Task: estimate the ML-DFT-r2SCAN result for Be2MgGd2Si2O10 in P21/c, no. 14.
Answer: phonon free energy F_ph(298 K) 70 meV per atom

Q: What does ML-r²SCAN+rVV10 give for Sr2TlKCl6 in R3, no. 146?
A: The phonon free energy F_ph(298 K) is -57 meV per atom.